orthorhombic Y2BiF11 (space group Ibam) / ML-r²SCAN / density of states effective mass for electrons 1.2 m₀